Values estimated by a neural network for materials that may not exist (not simulated directly):

Li5Fe6Sb2O14 (P1) / ML-r2SCAN+U / electron effective mass: 3.5 m_e
ZnGd$_{2}$Te$_{2}$SeS$_{4}$ (P3m1) / ML-r2SCAN meta-GGA / electron effective mass: 0.42 m_e
ReAlCl$_{6}$ (C2/m) / ML-r2SCAN+rVV10 / electron effective mass: 9.3 m_e
PuLi$_{2}$Rb$_{2}$O$_{4}$ (I4$_{1}$22) / ML-r2SCAN+U / electron effective mass: 20.4 m_e
Al6H4PtN4O8 (Pnma) / ML-r2SCAN+rVV10 / electron effective mass: 1.54 m_e
BaCaAsPO7 (P-1) / ML-r2SCAN meta-GGA / electron effective mass: 0.58 m_e
ordered Ba$_{1.5}$Sr$_{0.5}$TaFeO$_{6}$ (Fm-3m) / ML-r2SCAN+U / electron effective mass: 4.0 m_e
PtYSbO$_{6}$ (P312) / ML-r2SCAN meta-GGA / electron effective mass: 2.44 m_e
ZnBi$_{2}$O$_{4}$ (C2/m) / ML-r2SCAN meta-GGA / electron effective mass: 0.44 m_e
ordered Cs$_{1.5}$K$_{0.5}$CO$_{3}$ (P-3m1) / ML-r2SCAN+rVV10 / electron effective mass: 0.65 m_e
CdK$_{2}$Si$_{3}$O$_{8}$ (P1) / ML-r2SCAN+U / electron effective mass: 0.53 m_e
C13H13ClLa2OS (P-1) / ML-r2SCAN+rVV10 / electron effective mass: 8.7 m_e
NbCdO$_{3}$F (Fmmm) / ML-r2SCAN meta-GGA / electron effective mass: 1.30 m_e
CsSb(AsO4)2 (P-3) / ML-r2SCAN meta-GGA / electron effective mass: 0.67 m_e
GeO (F-43m), carriers: electrons / ML-HSE06 with spin-orbit coupling where it matters, over all directions / electron effective mass: 0.54 m_e
Ca$_{2}$PuPbS$_{6}$ (R3) / ML-r2SCAN+rVV10 / electron effective mass: 9.6 m_e
Mg$_{3}$CaOF$_{6}$ (Pm) / ML-r2SCAN meta-GGA / electron effective mass: 0.56 m_e
AlCuGeTe$_{4}$ (I-4) / ML-r2SCAN meta-GGA / electron effective mass: 0.41 m_e
Ga$_{21}$Y$_{3}$K$_{8}$S$_{40}$ (P2$_{1}$/c) / ML-r2SCAN+rVV10 / electron effective mass: 0.61 m_e
LaGd2ZnBiO7 (P3) / ML-r2SCAN+rVV10 / electron effective mass: 1.19 m_e
Sb$_{3}$SeBr$_{4}$Cl$_{3}$ (P3m1) / ML-r2SCAN+rVV10 / electron effective mass: 0.57 m_e
Mg3MoO6 (C2/m) / ML-r2SCAN meta-GGA / electron effective mass: 1.92 m_e
BiGa$_{12}$As$_{11}$ (P3m1) / ML-r2SCAN meta-GGA / electron effective mass: 0.057 m_e
Mo$_{3}$Nb$_{2}$O$_{14}$ (Pm) / ML-r2SCAN meta-GGA / electron effective mass: 0.95 m_e
RbC$_{6}$HO$_{4}$Cl$_{2}$·2H$_{2}$O (P2$_{1}$/c) / ML-r2SCAN+rVV10 / electron effective mass: 3.7 m_e
CrTiTeO$_{6}$ (P-31c) / ML-r2SCAN+U / electron effective mass: 1.71 m_e
Bi$_{9}$Sr$_{7}$Na$_{10}$K$_{3}$ (Cc) / ML-r2SCAN+rVV10 / electron effective mass: 0.113 m_e
Si$_{18}$H$_{10}$N$_{4}$O$_{4}$Zn (P-1) / ML-r2SCAN+rVV10 / electron effective mass: 1.39 m_e
Be$_{3}$Na$_{6}$NO$_{8}$ (Fmmm) / ML-r2SCAN meta-GGA / electron effective mass: 8.3 m_e
LuAl2N3O12 (P1) / ML-r2SCAN meta-GGA / electron effective mass: 9.5 m_e
BaP$_{2}$O$_{6}$ (Cc) / ML-r2SCAN meta-GGA / electron effective mass: 0.52 m_e
SnCaP$_{2}$ (I-42d) / ML-r2SCAN+rVV10 / electron effective mass: 0.53 m_e